Within ML-r2SCAN+rVV10, monolayer GaS supported on Al (100) is found to have a Wad (unrelaxed) of 0.27 J m-2.